Neural-network predictions for possibly hypothetical materials:

We ran ML-r²SCAN with HSE06 band edges on Se substituting for F in TaMgF7 (space group P21/m) (in the growth limit that most favours this defect) (remark: further charges may be stable) and found that its E_form at the VBM (q = +1) is -1.49 eV.

When Ba3HfBi5 (space group P63/mcm) is calculated with ML-r²SCAN+rVV10, the minimum Drude plasma frequency over polarization directions is 1.51 eV.

When Mg3Zn3Ga6CuRh (space group R-3m) is calculated with ML-r²SCAN, the mean interband ε″ (800–2500 nm) is 56.0.

When BaFe2Nb2V6O24 (space group R3) is calculated with ML-r²SCAN+U, the universal elastic anisotropy index is 0.62.